| crystal | space group | functional | electronic dielectric constant |
|---|---|---|---|
| Ni2TiSi2O8 | Pc | ML-r2SCAN+U and HSE06 | 3.6 |